Estimates for ideal, clean interfaces

cubic Ir(111) on hexagonal WC(101̄1) / ML-predicted r²SCAN+rVV10 / interfacial work of separation 5.14 J m-2
fcc Al(100) on orthorhombic Cu₃Sn(100) / ML-predicted r²SCAN+rVV10 / interfacial work of separation 2.07 J m-2
Pm-3m ScRh3(111) on Pm-3n Mo3Si(110) / ML-predicted r²SCAN+rVV10 / interfacial work of separation 4.58 J m-2
cubic YPt₃(111) on orthorhombic Li₂PdO₂(011) / ML-predicted r²SCAN+rVV10 (remark: this method failed a lab check: work of separation) / interfacial work of separation 1.51 J m-2
R-3 Pd20Te7(11-20) on Fdd2 Ag2O3(010) / ML-predicted r²SCAN+rVV10 (remark: this method failed a lab check: work of separation) / interfacial work of separation 2.61 J m-2
cubic MgAu(110) on α-V₃S(110) / ML-predicted r²SCAN+rVV10 / interfacial work of separation 2.1 J m-2
trigonal TiSe₂(0001) on orthorhombic AgCuS(010) / ML-predicted r²SCAN+rVV10 (remark: this method failed a lab check: work of separation) / interfacial work of separation 0.24 J m-2
cubic TaN(100) on tetragonal ZrO₂(001) / ML-predicted r²SCAN+rVV10 (remark: this method failed a lab check: work of separation) / interfacial work of separation 2.22 J m-2